Estimated by a model fitted to DFT

Crystal	Theory	Remark	Work of separation [J/m2]
Fm-3m Rh(110) on Pnma LaFeO3(100)	ML-predicted r²SCAN+rVV10	this method failed a lab check: work of separation	1.87
MoC (10$\bar{1}$0) (P$\bar{6}$m2) deposited on BaCu$_4$S$_3$ (010) (Cmcm)	ML-predicted r²SCAN+rVV10	this method failed a lab check: work of separation	0.81
PtGe (101) (Pnma) deposited on Ti (10$\bar{1}$1) (P6$_3$/mmc)	ML-predicted r²SCAN+rVV10	-	4.17
SrZnF$_4$ (101) (I4$_1$/a) deposited on SrGd$_2$O$_4$ (001) (Pnma)	ML-predicted r²SCAN+rVV10	-	1.42
AgGaSe$_2$ (101) (I$\bar{4}$2d) deposited on RuSe$_2$ (100) (Pa$\bar{3}$)	ML-predicted r²SCAN+rVV10	-	0.75
Ta$_2$C (0001) (P$\bar{3}$m1) deposited on CdBr$_2$ (0001) (P6$_3$mc)	ML-predicted r²SCAN+rVV10	this method failed a lab check: work of separation	0.64
Cu$_3$Au (110) (Pm$\bar{3}$m) deposited on ZrB$_{12}$ (110) (Fm$\bar{3}$m)	ML-predicted r²SCAN+rVV10	-	3.57
In (001) (I4/mmm) deposited on TbVO$_4$ (110) (I4$_1$/amd)	ML-predicted r²SCAN+rVV10	this method failed a lab check: work of separation	0.6
Cu (100) (Fm$\bar{3}$m) deposited on SrHCl (001) (P4/nmm)	ML-predicted r²SCAN+rVV10	this method failed a lab check: work of separation	0.45
LiPd (0001) (P$\bar{6}$m2) deposited on MnPt (110) (P4/mmm)	ML-predicted r²SCAN+rVV10	-	3.37
Zn (0001) (P6$_3$/mmc) deposited on Ti$_3$B$_4$ (001) (Immm)	ML-predicted r²SCAN+rVV10	-	2.88
LuRh$_2$ (110) (Fd$\bar{3}$m) deposited on LiTl (110) (Pm$\bar{3}$m)	ML-predicted r²SCAN+rVV10	-	2.45
Os (10$\bar{1}$1) (P6$_3$/mmc) deposited on BaCu$_2$Se$_2$ (001) (Pnma)	ML-predicted r²SCAN+rVV10	this method failed a lab check: work of separation	3.06
Cu (100) (Fm$\bar{3}$m) deposited on AlB$_2$ (10$\bar{1}$1) (P6/mmm)	ML-predicted r²SCAN+rVV10	-	2.91
ThTe (111) (Pm$\bar{3}$m) deposited on TaC (100) (Fm$\bar{3}$m)	ML-predicted r²SCAN+rVV10	-	1.9
Li (110) (Im$\bar{3}$m) deposited on Sc$_2$Te$_3$ (001) (Fddd)	ML-predicted r²SCAN+rVV10	this method failed a lab check: work of separation	1.14
NiSi (111) (Pnma) deposited on Cu$_2$GeTe$_3$ (010) (Imm2)	ML-predicted r²SCAN+rVV10	-	1.7
AlSb (111)A (F$\bar{4}$3m) deposited on CdSe (111)A (F$\bar{4}$3m)	ML-predicted r²SCAN+rVV10	-	0.99
film of cubic V3Ge(111) on cubic Rb2PtCl6(111)	ML-predicted r²SCAN+rVV10	this method failed a lab check: work of separation	1.77
Cd (0001)/orthorhombic perovskite-type LaScO$_3$ (100)	ML-predicted r²SCAN+rVV10	this method failed a lab check: a work of adhesion's change between two substrates	0.66
GaAs (111)A (F$\bar{4}$3m) deposited on AgCuS (001) (Cmcm)	ML-predicted r²SCAN+rVV10	-	1.72
V$_3$Ge (111) (Pm$\bar{3}$n) deposited on RbLaO$_2$ (0001) (R$\bar{3}$m)	ML-predicted r²SCAN+rVV10	this method failed a lab check: work of separation	0.34
Pt (111) (Fm$\bar{3}$m) deposited on Pd$_2$Si (11$\bar{2}$1) (P$\bar{6}$2m)	ML-predicted r²SCAN+rVV10	-	3.87
Ta$_2$Ni (110) (I4/mcm) deposited on CaAgAs (10$\bar{1}$0) (P$\bar{6}$2m)	ML-predicted r²SCAN+rVV10	this method failed a lab check: work of separation	3.09
Ti$_8$Se$_3$ (001) (C2/m) deposited on RbDyO$_2$ (10$\bar{1}$4) (R$\bar{3}$m)	ML-predicted r²SCAN+rVV10	this method failed a lab check: work of separation	1.37
Ra (110) (Im$\bar{3}$m) deposited on W (110) (Im$\bar{3}$m)	ML-predicted r²SCAN+rVV10	-	1.92
CuPd(110) on Ti2N(101) (anti-rutile structure)	ML-predicted r²SCAN+rVV10	this method has passed no lab check, and failed one on pairs that react	3.47
P4/nmm ZrSiSe(001) on Fm-3m HfN(100)	ML-predicted r²SCAN+rVV10	-	1.36
C2 Ni5Ge3(110) on P21212 Pd7Se4(010)	ML-predicted r²SCAN+rVV10	-	2.79
P42/mnm IrO2(101) on I4/mcm TlInTe2(110)	ML-predicted r²SCAN+rVV10	this method failed a lab check: work of separation	1.26
TbZn (111) (Pm$\bar{3}$m) deposited on Er$_2$O$_2$Se (0001) (P$\bar{3}$m1)	ML-predicted r²SCAN+rVV10	this method failed a lab check: work of separation	1.84
PtO$_2$ (110) (Pnnm) deposited on FeGa$_3$ (001) (P4$_2$/mnm)	ML-predicted r²SCAN+rVV10	-	3.02